Estimated by a model fitted to DFT

Q: What does ML-HSE give for a bromine dopant on an oxygen site next to an aluminum dopant on a tin site (BrO–AlSn) in α-stannous oxide (No. 129) (remark: shallow levels aren't counted)?
A: The (0/+) defect level above the top of the valence band is 0.03 eV.